Task: estimate the ML-r²SCAN result for amorphous Co67Fe24B9 (remark: a learned potential made the glass).
Answer: density 8.3 g/cm³

Task: estimate the ML-r²SCAN result for BeZr on amorphous Al2O3 (remark: a learned potential made the glass).
Answer: unrelaxed work of separation 3.4 J/m²

Task: estimate the ML-GW (G0W0@r2SCAN) result for Rb16LiAg7P8S32 (Pc).
Answer: estimated band gap 3.9 eV

Task: estimate the ML-r2SCAN+rVV10 result for AgMg(110) on V-ended VB2(0001) (aluminium diboride structure) (remark: this method failed a lab check).
Answer: work of separation 3.2 J/m²